orthorhombic S4SrY2 (#63), at T = 300 K
functional: ML-r2SCAN+rVV10
median group speed of heat-conducting phonon modes: 2.53 km s⁻¹

monoclinic Au2LaO16S4 (#12), at T = 300 K
functional: ML-DFT (r2SCAN)
median group speed of heat-conducting phonon modes: 2.08 km s⁻¹

rhombohedral CoS7VZn3 (#146), at T = 300 K
functional: ML-DFT (r2SCAN)
median group speed of heat-conducting phonon modes: 2.52 km s⁻¹

Y(SO4)Cl (P21/c), at 300 K
functional: ML-DFT (r2SCAN)
median group speed of heat-conducting phonon modes: 2.53 km s⁻¹

hexagonal Mg32S6Se25Te (#187), at T = 300 K
functional: ML-r2SCAN+rVV10
median group speed of heat-conducting phonon modes: 2.77 km s⁻¹

rhombohedral HgSeTeZn (#160), at T = 300 K
functional: ML-r2SCAN+rVV10
median group speed of heat-conducting phonon modes: 1.56 km s⁻¹

Sr2CuO2Br2 (I4/mmm), at 300 K
functional: ML-DFT (r2SCAN)
median group speed of heat-conducting phonon modes: 2.38 km s⁻¹

trigonal La2PtSe8Sr2Ti (#147), at T = 300 K
functional: ML-r2SCAN+rVV10
median group speed of heat-conducting phonon modes: 1.67 km s⁻¹

orthorhombic Br5Cs2La (#62), at T = 300 K
functional: ML-r2SCAN+rVV10
median group speed of heat-conducting phonon modes: 1.22 km s⁻¹

hexagonal AlCe3MgTe7 (#173), at T = 300 K
functional: ML-DFT (r2SCAN)
median group speed of heat-conducting phonon modes: 1.65 km s⁻¹

tetragonal InO6Sr2Ta (#100), at T = 300 K
functional: ML-DFT (r2SCAN)
median group speed of heat-conducting phonon modes: 2.76 km s⁻¹

rhombohedral F15Hf3Sc (#167), at T = 300 K
functional: ML-DFT (r2SCAN)
median group speed of heat-conducting phonon modes: 2.67 km s⁻¹

orthorhombic CaIn2Se4 (#66), at T = 300 K
functional: ML-r2SCAN+rVV10
median group speed of heat-conducting phonon modes: 1.72 km s⁻¹

K3B6H12S4Br (P63mc), at 300 K
functional: ML-DFT (r2SCAN)
median group speed of heat-conducting phonon modes: 1.88 km s⁻¹

orthorhombic CdGeLi2Te4 (#31), at T = 300 K
functional: ML-DFT (r2SCAN)
median group speed of heat-conducting phonon modes: 1.38 km s⁻¹

trigonal As4BaZn5 (#164), at T = 300 K
functional: ML-r2SCAN+rVV10
median group speed of heat-conducting phonon modes: 1.91 km s⁻¹

orthorhombic lanthanum oxide (#56), at T = 300 K
functional: ML-DFT (r2SCAN)
median group speed of heat-conducting phonon modes: 2.41 km s⁻¹

Yb2Pb2O7 (Fd-3m), at 300 K
functional: ML-DFT (r2SCAN)
median group speed of heat-conducting phonon modes: 2.54 km s⁻¹

cubic BMg2Sb3Zn (#215), at T = 300 K
functional: ML-DFT (r2SCAN)
median group speed of heat-conducting phonon modes: 2.00 km s⁻¹

orthorhombic BPS7Sr3 (#62), at T = 300 K
functional: ML-r2SCAN+rVV10
median group speed of heat-conducting phonon modes: 2.10 km s⁻¹

triclinic Lu6MgO18Ta2 (#2), at T = 300 K
functional: ML-DFT (r2SCAN)
median group speed of heat-conducting phonon modes: 2.64 km s⁻¹

tetragonal Ce2O6Te (#136), at T = 300 K
functional: ML-r2SCAN+U
median group speed of heat-conducting phonon modes: 2.64 km s⁻¹

AgLaO2 (R-3m), at 300 K
functional: ML-DFT (r2SCAN)
median group speed of heat-conducting phonon modes: 2.55 km s⁻¹

AgBaSe2 (R3m), at 300 K
functional: ML-r2SCAN+rVV10
median group speed of heat-conducting phonon modes: 1.50 km s⁻¹